# Estimates from a network trained on simulations for possibly hypothetical materials (not calculations)

When the InGaP2(001)/Sc3CoC4 interface is calculated with ML-r²SCAN, the interfacial energy is -0.47 J/m^2.

We ran ML-r²SCAN on the InGaAs2(001)/TaIr3 interface and found that its interfacial energy is 1.39 J/m^2.